This document contains no calculations or measurements, only machine-learned estimates of what each named method would give. Some random noise has been added.

Estimated pair dissociation energy (energy needed to split the neutral pair into isolated neutral defects) for an interstitial Zn atom immediately neighbouring a single Ba atom replacing Sc in bixbyite Sc2O3 (estimated HSE06): about 5.4 eV.
The neutral-state binding energy obtained with estimated HSE06 for a single Au atom replacing Ti in the first coordination shell of interstitial Pd in anatase TiO2 is about 3.1 eV.
With exchange and correlation described by estimated HSE06, the pairing energy (isolated neutral defects minus neutral pair, positive if bound) for substitutional Cr on the Ga site paired with the S-on-As substitution at nearest-neighbour distance in InGaAs2 is 0.8 eV.
The estimated HSE06 result for the defect binding energy (pair and separate parts all uncharged, positive means bound) of the Ag_i defect in the first coordination shell of the Ru interstitial in LaAlO3 is 0.62 eV.
The binding energy (energy released when two neutral defects form a neutral pair) for an extra Cu atom between lattice sites adjacent to a single C interstitial in TiO2 (P42/mnm), according to estimated HSE06, is about 0.68 eV.
Density functional theory with estimated HSE06 puts the pair binding strength (energy by which the neutral pair lies below its separate neutral constituents) for Y at a site normally held by La with an extra Fe atom between lattice sites as its nearest neighbour in LaAlO3 (R-3c) at about 1.4 eV.
[estimated HSE06] The association energy (energy released on pairing, with all species neutral) for P at a site normally held by S in the first coordination shell of a single N adatom in monolayer MoS2 is 1.66 eV.
In the estimated HSE06 description of the first-neighbour pair formed by the C_O substitutional defect and an extra H atom between lattice sites in quartz-type GeO2, the pair binding energy (energy of the isolated neutral defects minus that of the neutral pair) is 3.8 eV.
For a complex of a single Pd interstitial and F at an interstitial site at nearest-neighbour separation in rutile TiO2, we find the estimated HSE06 complex binding energy (sum of the two neutral formation energies minus that of the neutral pair) to be 3.0 eV.
The estimated HSE06 value of the binding energy (separated minus paired, all defects neutral) for an extra Nb atom between lattice sites as a nearest neighbour of the Ba-on-Zn substitution in ZnSe (F-43m) is 0.94 eV.
